Neural-network predictions:

B2 rubidium chloride by ML-r2SCAN+rVV10 => vibrational free energy (600 K) -234 meV/atom
SrK2AsSe3S (P1) by ML-r2SCAN+rVV10 => vibrational free energy (600 K) -209 meV/atom
BaPtS2 (Pnma) by ML-r2SCAN+rVV10 => vibrational free energy (600 K) -168 meV/atom
SrCoSi2O6 (P23) by ML-r2SCAN+U => vibrational free energy (600 K) -19 meV/atom
Cs2CdI4 (cesium tetraiodocadmate) (I4/mmm) by ML-r2SCAN+rVV10 => vibrational free energy (600 K) -310 meV/atom
ScGe2Al (Fm-3m) by ML-r²SCAN => vibrational free energy (600 K) -151 meV/atom
SrTe2Pd2Se2 (R-3m) by ML-r2SCAN+rVV10 => vibrational free energy (600 K) -213 meV/atom
Ba2CaCuSc2F14 (C2/c) by ML-r2SCAN+U => vibrational free energy (600 K) -99 meV/atom